Ni$_2$Y$_4$Ge$_3$ in No. 10
functional: ML-r2SCAN meta-GGA
formation energy: -0.83 eV per atom

HfNb on amorphous Al2O3
functional: ML-r2SCAN meta-GGA
remark: a learned potential made the glass; this method failed a lab check
effective work function: 3.71 eV

amorphous K48W28Se24 oxide
functional: ML-r2SCAN+rVV10
remark: a learned potential made the glass
density: 4.22 g/cm³

H-terminated diamond(110) contacted by TiCr$_2$
functional: ML-r2SCAN with HSE06 band edges
remark: this method failed a lab check
electron barrier: 4.61 eV

ordered Ge$_{0.25}$Si$_{0.75}$O$_2$ (20$\bar{2}$1) surface in No. 154
functional: ML-r2SCAN meta-GGA
ionization energy: 7.76 eV

SnPb$_3$ (11$\bar{2}$3) surface in No. 176
functional: ML-r2SCAN+rVV10
work function: 3.95 eV

MoCuO$_4$ in No. 82
functional: ML-r2SCAN+U
formation energy: -1.49 eV per atom

CuZn(110) on top of NbC(001)
functional: ML-r2SCAN+rVV10
remark: this method failed a lab check
work of separation: 1.95 J/m²

AlGaPtRu in No. 47
functional: ML-r2SCAN meta-GGA
estimated band gap: 0.00 eV

Ni(001) on top of Ta$_3$N$_5$(011)
functional: ML-r2SCAN+rVV10 with HSE06 band edges
electron barrier: 0.31 eV

TlS in No. 139, Ag interstitial defect (Ag$_{\mathrm{i}}$)
functional: an ML model of the study of a defect (r2SCAN, against HSE06's band edges)
remark: further charges may be stable
defect's formation energy in mid-gap, under the growth that favours it: 0.76 eV

CdZnTeSe in R3m
functional: ML-r2SCAN+rVV10
bulk modulus: 53 GPa